These calculated values have been blurred a little, so none is exact

formula & case & method & remark & binding energy (positive if they attract) (F_O(+1) + N_i(+1) → F_O–N_i(+2)) [eV] \\
\hline
monoclinic HfO2 & F substituting for O adjacent to N in an interstitial position & approximate HSE06 & F_O–N_i can rearrange into a lower defect; N_i can rearrange into a lower defect & -0.4 \\